| Compound | Space group | Method | Shear modulus [GPa] |
|---|---|---|---|
| Na2Y(CO3)2(OH) | C2/c | ML-r2SCAN+rVV10 | 25.9 |
| Ni16Si7MoO32 | #160 | ML-r2SCAN+U | 92 |